Estimates, from a fitted model

# ML-estimated Debye temperature θ_D [kelvin]; ML-estimated bulk modulus [GPa]; ML-estimated heat of formation [eV/atom]; ML-estimated Hill shear modulus [GPa]
Pr1.88Nd0.12SO2, 360 109 -3.6 55
Fe0.61Co0.39Sb2S4, 250 39.1 -0.37 20.3
Au0.61Ag0.39Te2, 170 41.0 -0.08 19.4
La2Ta9V6MoO28, 450 176 -2.8 86
LaRh4As12, 350 128 -0.56 71
VCo3Te4, 200 41.2 -0.26 21.8
Re7Nb2.4Mo0.6, 310 319 -0.09 113
TaFe0.95Mn0.05, 360 245 -0.15 98
Na6SiHgAs4, 230 31.3 -0.50 16.3
DyAuCu4, 270 130 -0.32 46.4
SrTmAl12Ni2, 440 83 -0.37 52
monoclinic RbLiN2O6 (P21/c, No. 14), 270 20.4 -1.0 10.2
Ba0.85Ir4As10.8Ge1.2, 320 133 -0.52 69
Zn3Si2Sr6, 220 30.2 -0.33 16.3
AlBTi, 840 158 -0.73 136
MnGeS3, 260 36.1 -0.71 21.7
cubic Sm2HgS4 (Fd-3m, No. 227), 210 72 -1.7 23.1
P0.9As0.1, 300 27.4 -0.04 22.5
Ni0.782Fe0.068V2Se4, 270 80 -0.77 37.0
Nb4GeNi, 400 201 -0.33 99
CrSiTe2.91Se0.09, 220 36.6 -0.32 18.9
iodine trifluoride, 170 13.5 -1.3 8.9
ZrTaTiVMo, 280 149 -0.12 50
CrPtF, 280 144 -1.4 55
cubic LiRh3 (Pm-3m, No. 221), 400 179 -0.10 85
orthorhombic LaLi0.38Cs0.02Te2 (Pbcm, No. 57), 190 42.1 -1.6 20.4
Mn3Cu0.76Pd0.24N0.92, 420 125 -0.28 84
Ag5Pt2, 250 150 -0.02 46.1
CeCu5Ge, 310 106 -0.27 47.6
Ta2V0.7Si3.3, 470 198 -0.49 127
cubic RuPt3 (Fm-3m, No. 225), 310 279 0.04 108
RhSbSi, 380 138 -0.51 79